# Predictions of a model fitted to DFT for known or invented materials (not calculations)

formula	symmetry	theory	remark	result
thiospinel iron thioindate	-	ML-HSE06	-	clamped-ion dielectric permittivity ε(∞) 6.5
CoSbSe	P2₁3	ML-G0W0 with spin-orbit coupling	-	predicted bandgap 0.9 eV
crystalline WZrC₂ deposited on a-HfSiO₄	-	ML-r²SCAN	a learned potential made the glass	unrelaxed interfacial separation energy per unit area 1.3 J/m²
Cd₀.₄₃₇₅Mg₀.₅₆₂₅S₀.₈₇₅Te₀.₁₂₅–InₓAl₁₋ₓAs (x = 0.25) heterointerface grown on In₀.₂₁₅Ga₀.₇₈₅As(001)	-	ML-HSE06 + spin-orbit coupling	this method failed a lab check	conduction band offset of In₀.₂₅Al₀.₇₅As with respect to Cd₀.₄₃₇₅Mg₀.₅₆₂₅S₀.₈₇₅Te₀.₁₂₅ 0.5 eV